Approximate values from a learned model (not calculations)

With ML-r2SCAN, we obtain for the La-Nb-Sn compound LaNbSn2 [#47] a resistivity times mean free path of 23 ×10⁻¹⁶ Ω m².